# Surrogate-model predictions for real and hypothetical materials

| compound | space group | theory | first (lowest) plasmon energy [eV] |
|---|---|---|---|
| SrAl12V3Pd3 | C2/m, #12 | ML-DFT (r2SCAN) | 16 |
| Ta4Ti15MnZn4C15 | P4mm | ML-DFT (r2SCAN) | 18 |